Cmcm CaAg(010) on F-43m GaAs(100) by ML-r²SCAN+rVV10 (remark: this method failed a lab check) -> work per unit area to separate the interface into two free surfaces 1.73 J/m²
amorphous Hf-Al-La-Zr-O (cation ratio Hf:Al:La:Zr = 46:31:13:10) by ML-r²SCAN with HSE06's shift (remark: a learned potential made the glass; this method failed a lab check) -> predicted optical gap E<sub>opt</sub> from Tauc extrapolation 5.57 eV